# ML estimates for possibly hypothetical materials

We ran ML-r²SCAN on Ti3Pd deposited on a-ZrO2 (remark: a learned potential made the glass; this method failed a lab check) and found that its metal gate effective work function is 3.77 eV.